formula & method & unrelaxed work of separation [J/m²] \\
\hline
Zn(101̄0)/1L-PdSe₂ & ML-r2SCAN+rVV10 & 0.54 \\
monolayer SnS on HfTe2 & ML-r2SCAN+rVV10 & 0.30 \\
Pb(111)/1L-SnS₂ & ML-r2SCAN+rVV10 & 0.50 \\
monolayer MoTe2 on Ta(110) & ML-r2SCAN+rVV10 & 1.57 \\